# Values estimated by a neural network for real and hypothetical materials

With ML-r2SCAN+SOC, we obtain for RbSe2RhO8 (C2/m) a spin-splitting energy ΔE (CB) of 0.0 meV.